1. Cr2Li3O6Pb (space group C2/m): ML-r2SCAN meta-GGA bulk elastic modulus 113 GPa